Values estimated by a neural network for real and hypothetical materials (not simulated directly)

Calculations on BaRaPH (I41/acd) with ML-r2SCAN+rVV10 shifted to the HSE06 gap yield a birefringence at 589 nm of 0.160. Calculations on N24H20BCs (I-42m) with ML-r2SCAN+rVV10 shifted to the HSE06 gap yield a birefringence at 589 nm of 0.072. Calculations on K3Bi2ScSe6 (C2/m) with ML-r2SCAN+rVV10 shifted to the HSE06 gap yield a birefringence at 589 nm of 0.57. With ML-r2SCAN shifted to the HSE06 gap, we obtain for Re4Hg3Pt2N6O30 (Cm) a birefringence at 589 nm of 0.131. With ML-r2SCAN+rVV10 shifted to the HSE06 gap, we obtain for Ca6TeSeS2O2 (P-1) a birefringence at 589 nm of 0.055. Calculations on K3Ac2BiS6 (C2/m) with ML-r2SCAN+rVV10 shifted to the HSE06 gap yield a birefringence at 589 nm of 0.168. Calculations on Rb3N(IrO3)2 (P-3m1) with ML-r2SCAN shifted to the HSE06 gap yield a birefringence at 589 nm of 0.83. With ML-r2SCAN shifted to the HSE06 gap, we obtain for BaY2Mo4O16 (C2/c) a birefringence at 589 nm of 0.042.